Estimates, from a fitted model

# ML-estimated volume per atom V₀ [Å³]; ML-estimated formation enthalpy [eV/atom]
V13H3F2B2Se2: 11.31, -0.76
LiAgH6C6O4: 10.04, -0.56
rubidium iron titanium oxide Rb1.41Fe1.66Ti6.59O16: 12.51, -2.96
C4H8POInCl4: 15.10, -0.44
TbTe2 (P-3m1): 28.8, -1.34
Si3S4N5Br4: 22.8, -0.30
La3GaBr2O2: 24.2, -2.58
SrCa2(AsO4)2: 13.23, -2.62